Crystal & Symmetry & Method & Shear modulus [GPa] \\
\hline
Sr23TaNb4O32 & P1 & ML-r2SCAN meta-GGA & 51 \\
triclinic Th3CuAg10F24 & P1, no. 1 & ML-r2SCAN meta-GGA & 13.0 \\
YV5Co3 & I4/mmm & ML-r2SCAN meta-GGA & 63 \\
trigonal PbCoOS & P3m1, no. 156 & ML-r2SCAN+rVV10 & 21.2 \\